These calculated values have been blurred a little, so none is exact.

Entry for the junction between Ga₀.₈₁₂₅Al₀.₁₈₇₅N and In₀.₁₂₅Al₀.₆₂₅Ga₀.₂₅N grown on GaN(0001): approximate HSE06 with spin–orbit coupling conduction band offset of In₀.₁₂₅Al₀.₆₂₅Ga₀.₂₅N with respect to Al₀.₁₈₇₅Ga₀.₈₁₂₅N = about 0.23 eV.
Here the conduction band offset of CF with respect to Mo₀.₂₅W₀.₇₅S₂ for CF on Mo0.25W0.75S2 is given by approximate r2SCAN+rVV10 with HSE06 band edges as -0.36 eV.
Approximate DFT-r2SCAN predicts the Gibbs free energy of grain boundary segregation for Hf in Pd at 900 K to be about -0.25 eV.
The approximate r2SCAN+rVV10 with HSE06 band edges number for the valence band offset of MoSSe with respect to MoTeS of MoTeS on MoSSe (remark: this method failed a lab check: barrier for holes) is about 1.1 eV.
